Machine-learning estimates, not calculations

1. ZnO, complex formed by a zirconium-on-zinc substitution and the beryllium interstitial: surrogate HSE06 (remark: shallow levels aren't counted) transition level above valence band (+4/+2) 2.02 eV
2. InGaZnO₄ [P2/m, monoclinic], complex formed by a lutetium-on-zinc substitution and an oxygen antisite on the gallium site, ordered arrangement of the alloy atoms: ML-predicted HSE06 binding energy (positive if they attract) (Fermi level at the valence band's top) -0.22 eV